MoMn2GaC (Cmmm) was studied in ML-r2SCAN, where its C33 equals 315 GPa.

monoclinic AsCd2FO4 (C2/c, monoclinic) was studied in ML-r2SCAN, where its vibrational contribution to the free energy at 1000 K equals -275 meV per atom.

hexagonal Cr4Cu8Y (P6/mmm, hexagonal) was studied in ML-r2SCAN, where its magnon bandwidth equals 335 meV.

A (100) slab of tetragonal Cl5Cs3Mn (I4/mcm, tetragonal) was studied in ML-r²SCAN+U+rVV10, where its isotropic part of the surface stress tensor (positive for tension) equals 0.07 N/m.